Estimates for ideal, clean interfaces

Ia-3 In2O3(100) on R-3m ScAlCO(01-12) was studied in ML-predicted r2SCAN+rVV10, where its ideal work of separation (W$_{sep}$) equals 1.75 J/m^2.
Within ML-predicted r2SCAN+rVV10, I4/mmm In(110)/P$\bar{6}$2m Pt$_{2}$Ge(10$\bar{1}$0) is found to have an ideal work of separation (W$_{sep}$) of 2.29 J/m^2.
Within ML-predicted r2SCAN+rVV10, a Be(0001) coating on polar orthorhombic hafnia-structured HfO$_{2}$(110) (remark: this method failed a lab check: a work of adhesion's change between two substrates) is found to have a separation work of 1.57 J/m^2.
R$\bar{3}$c Ni$_{3}$C(01$\bar{1}$2)/Cmcm CaTi$_{2}$O$_{4}$(010) was studied in ML-predicted r2SCAN+rVV10, where its ideal work of separation (W$_{sep}$) equals 2.6 J/m^2.
P4/nmm BaHI(001)/Fm$\bar{3}$m KBr(110) was studied in ML-predicted r2SCAN+rVV10, where its ideal work of separation (W$_{sep}$) equals 0.17 J/m^2.
Fm$\bar{3}$m CoSi$_{2}$(110)/Pm$\bar{3}$m TaIr$_{3}$(111) was studied in ML-predicted r2SCAN+rVV10, where its ideal work of separation (W$_{sep}$) equals 4.64 J/m^2.
P2$_{1}$/m ZrTe$_{3}$(001)/P4/nmm BaHBr(001) was studied in ML-predicted r2SCAN+rVV10 (remark: this method failed a lab check: work of separation), where its ideal work of separation (W$_{sep}$) equals 0.23 J/m^2.
I-42d CuBSe2(103) on Pbcm PbO(100) was studied in ML-predicted r2SCAN+rVV10, where its ideal work of separation (W$_{sep}$) equals 0.31 J/m^2.
Within ML-predicted r2SCAN+rVV10, P6222 NbGe2(0001) on P63/mmc AgCoO2(0001) (remark: this method failed a lab check: work of separation) is found to have an ideal work of separation (W$_{sep}$) of 2.17 J/m^2.
Within ML-predicted r2SCAN+rVV10, Fd-3m NdMg2(111) on I41/amd ThSiO4(100) (remark: this method failed a lab check: work of separation) is found to have an ideal work of separation (W$_{sep}$) of 1.38 J/m^2.
I4/mmm ZrH$_{2}$(112)/Fm$\bar{3}$m HoS(100) was studied in ML-predicted r2SCAN+rVV10, where its ideal work of separation (W$_{sep}$) equals 1.45 J/m^2.
Within ML-predicted r2SCAN+rVV10, Pnma CoB(001)/P$\bar{3}$1c Ti$_{6}$O(10$\bar{1}$0) is found to have an ideal work of separation (W$_{sep}$) of 5.7 J/m^2.
Cmcm YGe$_{3}$(010)/Pnma LaInO$_{3}$(100) was studied in ML-predicted r2SCAN+rVV10 (remark: this method failed a lab check: work of separation), where its ideal work of separation (W$_{sep}$) equals 2.34 J/m^2.
Within ML-predicted r2SCAN+rVV10, R$\bar{3}$m Ba$_{3}$As$_{2}$O$_{8}$(01$\bar{1}$2)/Pnma Sb$_{2}$Se$_{3}$(100) is found to have an ideal work of separation (W$_{sep}$) of 0.44 J/m^2.
P-4m2 AlInAs2(112) [zincblende (110)] on Ama2 Sr2SnS4(100) was studied in ML-predicted r2SCAN+rVV10, where its ideal work of separation (W$_{sep}$) equals 0.59 J/m^2.
Within ML-predicted r2SCAN+rVV10, P63/mmc Tc(10-11) on Cmcm NiB(010) is found to have an ideal work of separation (W$_{sep}$) of 4.28 J/m^2.
P6$_{3}$/mmc AuSn(10$\bar{1}$0)/P$\bar{1}$ Ca$_{2}$V$_{2}$O$_{7}$(100) was studied in ML-predicted r2SCAN+rVV10 (remark: this method failed a lab check: work of separation), where its ideal work of separation (W$_{sep}$) equals 0.56 J/m^2.
Fd$\bar{3}$m HfMo$_{2}$(110)/P$\bar{6}$2m Pt$_{2}$Ge(10$\bar{1}$0) was studied in ML-predicted r2SCAN+rVV10, where its ideal work of separation (W$_{sep}$) equals 5.03 J/m^2.
Within ML-predicted r2SCAN+rVV10, Fd-3m YNi2(110) on P-3m1 PdTe2(0001) is found to have an ideal work of separation (W$_{sep}$) of 2.51 J/m^2.
Within ML-predicted r2SCAN+rVV10, P6/mmm LaZn$_{5}$(10$\bar{1}$0)/P4/mmm MnPt(001) is found to have an ideal work of separation (W$_{sep}$) of 3.27 J/m^2.
Within ML-predicted r2SCAN+rVV10, P6/mmm FeSn(20-21) on P63/mcm Nb5N6(10-10) is found to have an ideal work of separation (W$_{sep}$) of 2.53 J/m^2.
Sr(001) on PtSi(210) (MnP structure) was studied in ML-predicted r2SCAN+rVV10 (remark: this method has passed no lab check, and failed one on pairs that react), where its separation work equals 2.18 J/m^2.
P6$_{3}$/mmc MnBi(10$\bar{1}$0)/Pm$\bar{3}$m Ti$_{3}$AlN(110) was studied in ML-predicted r2SCAN+rVV10, where its ideal work of separation (W$_{sep}$) equals 2.66 J/m^2.
a Rh(001) coating on YAlO$_{3}$(010) was studied in ML-predicted r2SCAN+rVV10 (remark: this method failed a lab check: a work of adhesion's change between two substrates), where its separation work equals 2.38 J/m^2.